Rough figures, taken from calculations and perturbed at random.

Method: approximate hybrid DFT (HSE06); property: E$_{bind}$ (neutral pair from neutral constituents, energy cost of separating the pair); structure: the N–Sc complex (N$_{O}$–Sc$_{Hf}$) in polar orthorhombic HfO$_{2}$ (Pca2$_{1}$, #29); value: about 1.62 eV.
Estimated valence-band offset (film minus the substrate) for P63mc CdS(10-10) on I41/a BaWO4(101) (approximate r²SCAN+rVV10 with HSE06 band edges): 1.4 eV.
For a Sb$_{2}$Te(0001) (P-3m1)/Cr$_{5}$B$_{3}$(112) (I4/mcm) stack, the work of separation expected from approximate r²SCAN+rVV10 is 2.82 J/m^2.
As for the Ta host with Te solute at T = 600 K, the segregation energy at the most favorable site with approximate DFT (r2SCAN) comes out at -1.0 eV.
Method: approximate r²SCAN+rVV10 with HSE06 band edges; property: valence-band offset (film minus the substrate); structure: HgCdTe$_{2}$(001) (P-4m2) [zincblende (100)] covered by calcium peroxide (001) (I4/mmm); value: about -1.4 eV.
The approximate r²SCAN+rVV10 with HSE06 band edges prediction for the p-SBH of the tungsten carbide (10-10) (P-6m2)/strontium hafnate (010) (Pnma) interface (remark: this method failed a lab check: a barrier's change between two metals on one substrate) is about 2.34 eV.
The table lists the approximate hybrid DFT (HSE06) E$_{bind}$ (neutral pair from neutral constituents, energy cost of separating the pair) for the Mg–vacancy complex (Mg$_{In}$–V$_{In}$) in bixbyite In$_{2}$O$_{3}$ as about 1.9 eV.
When Cr migration by the interstitial mechanism in ZrSiO4 (I41/amd, zircon-type, charge +3, unpaired electrons: 3) is treated with approximate DFT (r2SCAN), the upper limit on E$_{mig}$ for 3D diffusion is about 2.20 eV.
For Si$_{3}$Ge(112) (P-4m2) [diamond structure (110)] covered by bismuth ferrite (11-20) (R3c), the approximate r²SCAN+rVV10 with HSE06 band edges valence-band offset (film minus the substrate) is -2.04 eV.
Our approximate hybrid DFT (HSE06) estimate of the segregation energy E$_{seg}$ from the Si$_{0.75}$Ge$_{0.25}$ interior for interstitial H at the Si$_{0.75}$Ge$_{0.25}$/Si(001) interface (1.69 × 10¹⁴ atoms per square centimeter) (remark: the alloy is an ordered stand-in) is -0.03 eV.
Approximate r²SCAN+rVV10 with HSE06 band edges predicts the conduction-band offset (film minus the substrate) for tin diselenide (0001) (P-3m1) covered by tin dioxide (100) (P4$_{2}$/mnm) to be about -0.33 eV.
The table lists the approximate r²SCAN+rVV10 with HSE06 band edges conduction-band offset (film minus the substrate) for SiGe(110) (F-43m) covered by strontium zirconate (010) (Pnma) as about 0.26 eV.
The valence-band offset (bottom layer minus the top layer) obtained with approximate r²SCAN+rVV10 with HSE06 band edges for a germanium selenide/zirconium nitride iodide van der Waals heterostructure (remark: this method failed a lab check: barrier for holes) is about -0.68 eV.
